# Surrogate-model predictions for possibly hypothetical materials (not simulated directly)

ML-r2SCAN run on SrYCuTeS2 [Cmcm] finished: high-frequency dielectric constant = 6.4
ML-r2SCAN run on La4 Ru3 Si1 Ti1 [Pmm2] finished: predicted E_g = 0.0 eV
ML-r2SCAN run on palladium in titanium at 850 K finished: intergranular segregation free energy = -0.3 eV
an ML model of a dielectric-dependent hybrid with spin–orbit coupling run on SrHfO₃/Y₀.₅Bi₀.₅ScO₃, pseudomorphic on SrTi₀.₅Ge₀.₅O₃(001) (remark: this method failed a lab check) finished: valence-band edge of SrHfO₃ above that of Y₀.₅Bi₀.₅ScO₃ = -1.4 eV